Task: estimate the ML-r2SCAN+D3 result for amorphous Ga23Si3Se65S9 (remark: a learned potential made the glass).
Answer: energy of formation (E_form) -0.3 eV/atom

Task: estimate the ML model of the study of a defect (r2SCAN, against HSE06's band edges) result for the point defect H_i in monoclinic Na3TcN3 in P2_1/c, #14 (remark: further charges may be stable).
Answer: defect formation energy at mid-gap under the most favorable growth conditions 1.1 eV

Q: What does ML-r2SCAN give for rhombohedral Cd3IrO6 in R-3c, #167 (300 K)?
A: The κL (isotopically pure) is 3.1 W m-1 K-1.

Task: estimate the ML model of the study of adsorption in HSE06+D4 (starting from r2SCAN's structures) result for a (1 0 1)-oriented surface of orthorhombic CoAl3 in Pnma, #62.
Answer: adsorption energy E_ads of OH calculated using HSE06 with the D4 dispersion correction -1.9 eV